Machine-learning estimates, not calculations

SiGe, ordered as zinc blende (the real alloy is random), nearest-neighbor pair of nitrogen in place of one germanium atom and boron replacing a germanium atom by surrogate HSE06 (remark: shallow levels aren't counted) -> 0/-1 level, VBM-referenced 0.59 eV
baddeleyite (ZrO2), In_Zr substitutional defect immediately neighbouring the Ni_i defect by ML-HSE06 -> energy gain upon In_Zr(-1) + Ni_i(+2) → In_Zr–Ni_i(+1) 0.75 eV
crystalline InGaZnO4, with Ga and Zn ordered in rows, B_In substitutional defect adjacent to Ge occupying one In site by ML-estimated HSE06 -> neutral-state association energy 0.16 eV
monoclinic HfO2, Cu interstitial directly beside the F_O substitutional defect by ML-HSE06 -> energy lowering upon pairing, F_O(+1) + Cu_i(+1) → F_O–Cu_i(+2) -0.09 eV
MgO, complex of a vanadium interstitial and a substitutional C impurity at the Mg site by surrogate HSE06 -> association energy (energy released on pairing) for C$_{Mg}$′′ + vanadium$_{i}^{×}$ → (C$_{Mg}$–vanadium$_{i}$)′′ 4.6 eV
diamond, Be on C's site next to Bi on C's site by estimated HSE06 -> binding energy (positive if they attract) (Be_C(0) + Bi_C(+1) → Be_C–Bi_C(+1)) 5.45 eV
wurtzite AlN, P_Al-S_N pair by ML-predicted HSE06 (remark: shallow levels aren't counted) -> +3/+1 level relative to the VBM 2.82 eV
monoclinic Ga2O3, La_Ga-O_i complex by surrogate HSE06 (remark: shallow levels aren't counted) -> energy of the +1/0 transition above the valence band top 1.48 eV